Machine-learning estimates, not calculations

Task: estimate the ML-HSE result for the Mg_Si–In_C pair in 4H-silicon carbide.
Answer: E_bind ((In_C–Mg_Si)²⁺ from In_C²⁺ + Mg_Si⁰, energy released on pairing) 2.61 eV

Task: estimate the surrogate HSE result for the Niᵢ–Mn_Ge pair in germanium.
Answer: E_bind (neutral pair from neutral constituents, energy released on pairing) 0.37 eV

Task: estimate the ML-estimated HSE result for the Liᵢ–Hᵢ pair in cubic diamond (carbon).
Answer: E_bind ((Hᵢ–Liᵢ)⁺ from Hᵢ⁰ + Liᵢ⁺, energy released on pairing) 1.02 eV

Task: estimate the ML-HSE result for the N_O–Fe_Al pair in corundum (aluminium oxide) (remark: shallow levels aren't counted).
Answer: double donor level (2+/+) above Ev 1.15 eV

Task: estimate the surrogate r²SCAN result for interstitial Ge diffusion in zinc-blende boron nitride in F4̄3m (neutral charge state).
Answer: migration barrier 1.83 eV

Q: What does surrogate HSE give for the Ti_Zr–Ag_Zr pair in monoclinic zirconium oxide in P2₁/c?
A: The E_bind (neutral pair from neutral constituents, energy released on pairing) is 0.35 eV.

Task: estimate the ML-HSE result for the Niᵢ–Cᵢ pair in baddeleyite-type hafnium dioxide (remark: shallow levels aren't counted).
Answer: triple acceptor level (2-/3-) above Ev 5.31 eV

Task: estimate the ML-estimated HSE result for interstitial Ti diffusion in zircon-type hafnium orthosilicate in I4₁/amd (1+ charge state).
Answer: migration barrier 0.72 eV

Task: estimate the ML-predicted HSE result for Ag on Si's site next to interstitial Mn in diamond cubic Si in Fd-3m.
Answer: E_bind ((Ag_Si–Mnᵢ)⁺ from Ag_Si⁰ + Mnᵢ⁺, energy released on pairing) 1.4 eV

Task: estimate the ML-HSE result for Be on Al's site next to P on N's site in wurtzite AlN in P63mc.
Answer: E_bind (neutral pair from neutral constituents, energy released on pairing) 1.5 eV

Q: What does ML-estimated r²SCAN give for interstitial Ta diffusion in gallium(III) arsenide (1+ charge state)?
A: The migration barrier is 1.57 eV.

Q: What does estimated r²SCAN give for interstitial H diffusion in α-quartz silicon dioxide in P3₂21 (1+ charge state)?
A: The migration barrier is 0.43 eV.

Q: What does ML-estimated HSE give for diffusion of Zn-site Lu via Zn vacancies in zinc(II) oxide (1- charge state)?
A: The migration barrier is 1.49 eV.

Q: What does ML-estimated r²SCAN give for interstitial Al diffusion in zinc-blende ZnS in F4̄3m (1+ charge state)?
A: The migration barrier is 1.09 eV.

Q: What does surrogate HSE give for the Clᵢ–V_N pair in gallium(III) nitride?
A: The E_bind (Fermi level in the middle of the gap, energy released on pairing) is 1.02 eV.

Q: What does ML-estimated HSE give for diffusion of O-site C via O vacancies in bixbyite indium sesquioxide in Ia3̄ (neutral charge state)?
A: The migration barrier is 1.98 eV.